Machine-learning estimates for possibly hypothetical materials (not calculations):

ML-r2SCAN run on amorphous Al24.6Si8.1Sc5.8O61.6 (remark: a learned potential made the glass) finished: per-atom formation energy = -3.2 eV atom⁻¹
ML-r2SCAN run on amorphous Al66Si24Sr10 oxide (remark: a learned potential made the glass) finished: per-atom formation energy = -3.1 eV atom⁻¹
ML-r2SCAN+D3 run on amorphous Se21Sb14Te65 (remark: a learned potential made the glass) finished: per-atom formation energy = 0.0 eV atom⁻¹
ML-r2SCAN run on amorphous Si20Al11.9Sr5.2O63 (remark: a learned potential made the glass) finished: per-atom formation energy = -3.1 eV atom⁻¹
ML-r2SCAN+D3 run on amorphous GaAsSbS (atomic ratio Ga:As:Sb:S = 19:22:29:30) (remark: a learned potential made the glass) finished: per-atom formation energy = -0.2 eV atom⁻¹
ML-r2SCAN run on amorphous Mg33.1Sc13.5O53.4 (remark: a learned potential made the glass) finished: per-atom formation energy = -3.0 eV atom⁻¹
ML-r2SCAN run on amorphous La60Sr21Si19 oxynitride with 30% N (remark: a learned potential made the glass) finished: per-atom formation energy = -2.6 eV atom⁻¹
ML-r2SCAN+D3 run on amorphous GeAsS (atomic ratio Ge:As:S = 22:13:65) (remark: a learned potential made the glass) finished: per-atom formation energy = -0.2 eV atom⁻¹